Machine-learning estimates, not calculations

Cs2HgO2(101) covered by cubic C(100)
functional: surrogate r2SCAN+rVV10
work of separation: 0.65 J/m²

Nb(110) covered by TbMg(110)
functional: surrogate r2SCAN+rVV10
work of separation: 2.68 J/m²

P63/mmc PdTe(10-10) on P63/mmc MoSe2(0001)
functional: surrogate r2SCAN+rVV10
remark: this method failed a lab check: work of separation
work of separation: 0.31 J/m²

CuAu(101)/FeB-structured ZrSi(111) interface
functional: surrogate r2SCAN+rVV10
remark: this method has passed no lab check, and failed one on pairs that react
work of separation: 2.57 J/m²

AlB2-type YSi2(10-11) covered by YSi(001)
functional: surrogate r2SCAN+rVV10
work of separation: 2.3 J/m²

TlCl(110) covered by CuS(0001)
functional: surrogate r2SCAN+rVV10
remark: this method failed a lab check: work of separation
work of separation: 0.61 J/m²

RbErO2(10-14) covered by PbTi3O7(001)
functional: surrogate r2SCAN+rVV10
work of separation: 1.64 J/m²

MgO(100) covered by K2UO4(001)
functional: surrogate r2SCAN+rVV10
work of separation: 0.53 J/m²

AgIn5Se8(001) covered by FeAl3Si2(001)
functional: surrogate r2SCAN+rVV10
remark: this method failed a lab check: work of separation
work of separation: 1.41 J/m²

I-42d CdSiAs2(101) on I-42d AgGaSe2(101)
functional: surrogate r2SCAN+rVV10
work of separation: 0.8 J/m²

Fm-3m CoSi2(111) on Cmcm Hf3AlN(001)
functional: surrogate r2SCAN+rVV10
work of separation: 3.18 J/m²

MoB(001) covered by Ti3SiC2(10-12)
functional: surrogate r2SCAN+rVV10
work of separation: 4.22 J/m²